Estimates for ideal, clean interfaces

Compound	Method	Remark	Result
monoclinic Gd3BiO3 (20-1)/monoclinic In2Ge2O7 (010)	estimated r²SCAN+rVV10	-	work of separation (WoS) 1.98 J m-2
cubic Ni (111)/hexagonal La (0001)	estimated r²SCAN+rVV10	-	work of separation (WoS) 3.5 J m-2
P-3m1 PdTe2(0001) on R-3m Ca2Pt3O8(0001)	estimated r²SCAN+rVV10	this method failed a lab check: work of separation	work of separation (WoS) 0.48 J m-2
P4/nmm ThOSe(001) on R-3m NaHoS2(10-14)	estimated r²SCAN+rVV10	-	work of separation (WoS) 0.62 J m-2
orthorhombic Cu3Sn (021)/orthorhombic KCuO2 (010)	estimated r²SCAN+rVV10	this method failed a lab check: work of separation	work of separation (WoS) 0.74 J m-2
cubic InP (110)/orthorhombic Y3TaO7 (100)	estimated r²SCAN+rVV10	-	work of separation (WoS) 0.93 J m-2
tetragonal HgCdTe2 (100) [zincblende (110)]/monoclinic Ga2Se3 (010)	estimated r²SCAN+rVV10	-	work of separation (WoS) 0.39 J m-2
Pb(001) on Ti-ended Ti3AlC2(0001) (312 MAX structure)	estimated r²SCAN+rVV10	this method has passed no lab check, and failed one on pairs that react	interfacial cleavage energy 2.47 J m-2
cubic LaMg3 (110)/cubic Nb3Sn (110)	estimated r²SCAN+rVV10	-	work of separation (WoS) 2.85 J m-2
cubic Cu (110)/cubic VH2 (111)	estimated r²SCAN+rVV10	-	work of separation (WoS) 2.41 J m-2
cubic NbN (100)/cubic Xe (100)	estimated r²SCAN+rVV10	this method failed a lab check: work of separation	work of separation (WoS) 0.29 J m-2
cubic Cs (110)/cubic Rh2P (111)	estimated r²SCAN+rVV10	-	work of separation (WoS) 1.08 J m-2
tetragonal NbPd3 (001)/tetragonal TaP (001)	estimated r²SCAN+rVV10	-	work of separation (WoS) 4.9 J m-2
cubic YB12 (111)/trigonal La2O2Se (0001)	estimated r²SCAN+rVV10	this method failed a lab check: work of separation	work of separation (WoS) 1.61 J m-2
rhombohedral RbTbSe2 (10-14)/trigonal SrMg2Sb2 (0001)	estimated r²SCAN+rVV10	-	work of separation (WoS) 0.65 J m-2
cubic V3Sb (100)/cubic LaTe (100)	estimated r²SCAN+rVV10	-	work of separation (WoS) 1.56 J m-2